Estimates for ideal, clean interfaces

Crystal & Functional & Remark & Work of interfacial separation [J/m²] \\
\hline
Fm-3m GdSb(100) on I4/m Ta4N5(001) & ML-estimated r²SCAN+rVV10 & - & 1.79 \\
Pm-3m NbRh3(100) on Ima2 Ba2In2O5(100) & ML-estimated r²SCAN+rVV10 & this method failed a lab check: work of separation & 2.66 \\
La2O3(0001) [P-3m1] covered by Th(100) [Fm-3m] & ML-estimated r²SCAN+rVV10 & this method failed a lab check: work of separation & 1.54 \\
LuNbO4(110) [C2/c] covered by RbCaF3(100) [Pm-3m] & ML-estimated r²SCAN+rVV10 & - & 1.22 \\
P63/mcm Ti5Si3(0001) on R-3 BaSnF6(11-20) & ML-estimated r²SCAN+rVV10 & this method failed a lab check: work of separation & 1.95 \\
IrSi(010) [Pnma] covered by MnIr(110) [P4/mmm] & ML-estimated r²SCAN+rVV10 & - & 4.3 \\
Pm-3m HfRu(110) on F-43m ZnTe(110) & ML-estimated r²SCAN+rVV10 & this method failed a lab check: work of separation & 1.67 \\
AuI(001) [P4_2/ncm] covered by TbAs(100) [Fm-3m] & ML-estimated r²SCAN+rVV10 & this method failed a lab check: work of separation & 0.44 \\